NaZrAgGeRh2O8 (space group P-1), (-212) surface | ML-DFT (r2SCAN) | surface formation energy: 1.16 J m-2
aluminum phosphide (001)/CaAu₅ interface | ML-r2SCAN with HSE06 band edges (remark: this method failed a lab check) | Schottky barrier to the conduction band: 0.60 eV
gallium nitride (0001)/niobium-tin interface | ML-r2SCAN with HSE06 band edges (remark: this method failed a lab check) | Schottky barrier to the conduction band: 0.68 eV
Pd₂As₂O₇ (space group Fd3̄m, No. 227) | ML-r2SCAN+U | ωp: 1.22 eV
Li₈Y₂S₅O₁₄(101̄0) surface (space group P321, No. 150), from the bulk band edges | ML-hybrid DFT (HSE06) | valence band maximum below the vacuum level: 5.54 eV
CuZr(BO₃)₂(0001) surface (space group R3̄, No. 148) | ML-DFT (r2SCAN) | surface formation energy: 0.79 J m-2
GdMoO₄F(110) surface (space group C2/m, No. 12), from the bulk band edges | ML-DFT (r2SCAN) | valence band maximum below the vacuum level: 9.09 eV
a-Al₀.₄₅Ta₀.₃₂Si₀.₂₃O₁.₉₃ | an ML model of a learned potential | specific mass: 4.30 g/cm3
amorphous Si82Al18 oxynitride with 18% N | ML-r2SCAN+rVV10 (remark: a learned potential made the glass) | Young modulus: 103 GPa
amorphous Ge11Ga6S27Te56 | an ML model of a learned potential | specific mass: 4.73 g/cm3
BaSrLiCa₂N₃ (space group P4̄, No. 81), at 300 K | ML-DFT (r2SCAN) | lattice thermal conductivity without isotope scattering: 2.35 W/(m·K)
a-Hf₀.₇₂Ti₀.₁₆Al₀.₀₆Zr₀.₀₆O₁.₉₇ | ML-r2SCAN+rVV10 (remark: a learned potential made the glass) | gravimetric density: 8.16 g/cm3
Ba(SCN)Cl (space group P2₁/m, No. 11) | ML-DFT (r2SCAN) | incompressibility: 28.5 GPa
Cs9YPo3PdO4 (space group Pm), Pd vacancy, in the growth that favours it most | ML-r2SCAN with HSE06 band edges (remark: further charges may be stable) | energy of defect formation with the Fermi level at the gap centre: 0.55 eV
film of hexagonal scandium diboride (0001) on cubic germanium(111) | ML-r2SCAN+rVV10 with HSE06 band edges (remark: this method failed a lab check) | Schottky barrier to the conduction band: 0.54 eV
Ca₃FeO₄ (space group Pmmm, No. 47) | ML-DFT (r2SCAN) | r2SCAN-BTE orientationally averaged lattice thermal conductivity at room temperature in the isotopically pure limit: 9.7 W/(m·K)
LaZn₃Al (space group Cmme, No. 67) | ML-DFT (r2SCAN) | Drude plasma frequency calculated with r2SCAN: 4.77 eV
CaMg₃Te₄ (space group P3̄m1, No. 164) | ML-DFT (r2SCAN) (remark: without LO-TO splitting) | maximum zone-center phonon frequency (no LO-TO splitting): 284 cm⁻¹
AlₓGa₁₋ₓSb (x = 0.9375)–In₀.₁₈₇₅Ga₀.₈₁₂₅As₀.₁₂₅Sb₀.₈₇₅ heterointerface (substrate: AlAs₀.₅Sb₀.₅(110)) | ML-HSE06+SOC (remark: this method failed a lab check) | conduction band offset (In₀.₁₈₇₅Ga₀.₈₁₂₅As₀.₁₂₅Sb₀.₈₇₅ relative to Al₀.₉₃₇₅Ga₀.₀₆₂₅Sb): -0.11 eV
a-Sn₀.₅₉Ge₀.₂₁Mg₀.₁₃Al₀.₀₇O₁.₈₄ | ML-r2SCAN+rVV10 (remark: a learned potential made the glass) | energy of formation: -1.94 eV/atom
ScGa₃O₆ (space group P2/m, No. 10) | ML-DFT (r2SCAN) | hole mass: 3.5 m_0
Cu₂ZnF₆ (space group Pnnm, No. 58) | ML-hybrid DFT (HSE06) | predicted Eg: 4.70 eV
Zr₅Nb₂Fe₉Si₂Ge₆(112̄0) surface (space group R3̄m, No. 166) | ML-DFT (r2SCAN) | E_vac − EF: 3.89 eV
Ti3Ga on GaSb(110) | ML-DFT (r2SCAN) | specific interface energy γi: 0.60 J m-2
Sr₃Sc₄O₉(0001) surface (space group R3̄m, No. 166), from the bulk band edges | ML-DFT (r2SCAN) | valence band maximum below the vacuum level: 2.35 eV
NaNbO3/SrZr0.25Sn0.75O3 on SrTiO3(001) | an ML model of a dielectric-dependent hybrid+SOC (remark: this method failed a lab check) | conduction band offset (SrZr₀.₂₅Sn₀.₇₅O₃ relative to NaNbO₃): 1.81 eV
Y₂Ti₄CuGe₂O₁₅ (space group P1̄, No. 2) | ML-hybrid DFT (HSE06) | high-frequency dielectric constant: 4.54
Sc2VBO2 (space group P63/mmc), (10-11) surface | ML-DFT (r2SCAN) | surface formation energy: 1.68 J m-2
SrCa₂Pd₉ (space group R3̄m, No. 166) | ML-DFT (r2SCAN) | predicted Eg: 0.00 eV
In₄V₂O₁₁ (space group P321, No. 150), temperature: 300 | ML-r2SCAN+D4 | r2SCAN-BTE orientationally averaged lattice thermal conductivity at room temperature in the isotopically pure limit: 1.97 W/(m·K)
Ti2Mn2Co3Pt (space group P6/mmm), (30-31) surface | ML-DFT (r2SCAN) | E_vac − EF: 4.14 eV
GaAsSe₃ (space group Cmc2₁, No. 36) | ML-DFT (r2SCAN) | formation energy per atom: -0.37 eV/atom